* ZrO2(−111) (baddeleyite type)/Fe(110) interface: ML-r2SCAN+rVV10 with HSE06 band edges Schottky barrier Φn 1.45 eV
* rock salt-structured KCl(001)/Li(110) interface: ML-r2SCAN+rVV10 with HSE06 band edges Schottky barrier Φn 1.14 eV
* TiAl(101) on GeO2(100) (rutile structure): ML-r2SCAN+rVV10 with HSE06 band edges Schottky barrier Φn 0.04 eV
* B-type pentoxide-structured Ta2O5(100)/TiN(001) interface: ML-r2SCAN+rVV10 with HSE06 band edges Schottky barrier Φn 0.46 eV
* Cr(110) on CeO2(111) (fluorite structure): ML-r2SCAN+rVV10 with HSE06 band edges Schottky barrier Φn 0.61 eV
* scheelite-structured HfGeO4(001)/Pt3Sn(111) interface: ML-r2SCAN+rVV10 with HSE06 band edges Schottky barrier Φn 2.15 eV
* orthorhombic perovskite-structured LaGaO3(010)/Pt(111) interface: ML-r2SCAN+rVV10 with HSE06 band edges Schottky barrier Φn 3.34 eV
* rutile-structured MgF2(110)/CoAl(110) interface: ML-r2SCAN+rVV10 with HSE06 band edges Schottky barrier Φn 2.85 eV
* valentinite-structured Sb2O3(100)/Os(0001) interface: ML-r2SCAN+rVV10 with HSE06 band edges Schottky barrier Φn 1.35 eV
* Ag(111) on Si-ended La2SiO5(010) (X1 oxyorthosilicate structure): ML-r2SCAN+rVV10 with HSE06 band edges Schottky barrier Φn 2.43 eV
* Al2O3(100) (β-gallia type)/TiN(001) interface: ML-r2SCAN+rVV10 with HSE06 band edges Schottky barrier Φn 1.46 eV
* sinoite-structured Si2N2O(110)/Ni(111) interface: ML-r2SCAN+rVV10 with HSE06 band edges Schottky barrier Φn 4.26 eV
* SiO2(100) (rutile type)/Al(111) interface: ML-r2SCAN+rVV10 with HSE06 band edges Schottky barrier Φn 2.10 eV
* CoAl(110) on TiO2(100) (rutile structure): ML-r2SCAN+rVV10 with HSE06 band edges Schottky barrier Φn 0.34 eV
* litharge-structured PbO(001)/CuPd(110) interface: ML-r2SCAN+rVV10 with HSE06 band edges Schottky barrier Φn 0.82 eV
* Tl(0001) on GeO2(0001) (quartz structure): ML-r2SCAN+rVV10 with HSE06 band edges Schottky barrier Φn 0.15 eV
* Cr(110) on Si3N4(10−10) (β-silicon nitride structure): ML-r2SCAN+rVV10 with HSE06 band edges Schottky barrier Φn 3.24 eV
* delafossite-structured CuAlO2(01−12)/Ru(0001) interface: ML-r2SCAN+rVV10 with HSE06 band edges Schottky barrier Φn 1.85 eV
* W(110) on AlF3(10−10) (rhombohedral trifluoride structure): ML-r2SCAN+rVV10 with HSE06 band edges Schottky barrier Φn 3.36 eV
* SiO2(111) (α-cristobalite type)/Cu(111) interface: ML-r2SCAN+rVV10 with HSE06 band edges Schottky barrier Φn 4.81 eV
* Zr(0001) on Ca-ended CaSnO3(010) (orthorhombic perovskite structure): ML-r2SCAN+rVV10 with HSE06 band edges Schottky barrier Φn -0.02 eV
* Cu(111) on SrMoO4(001) (scheelite structure): ML-r2SCAN+rVV10 with HSE06 band edges Schottky barrier Φn 0.94 eV
* Li-terminated γ-LiAlO2-structured LiAlO2(101)/Pt3Sn(111) interface: ML-r2SCAN+rVV10 with HSE06 band edges Schottky barrier Φn 3.29 eV
* K2NiF4-structured Sr2TiO4(001)/Pb(001) interface: ML-r2SCAN+rVV10 with HSE06 band edges Schottky barrier Φn 0.99 eV